Calculated results with some random noise added

Formula; System; Theory; Pairing energy (Al_Hf (q = 0) + Li_i (q = +1) -> (Al_Hf-Li_i) (q = +1), isolated defects minus complex) [eV]
m-HfO2; Al_Hf–Li_i center; approximate HSE06; 0.97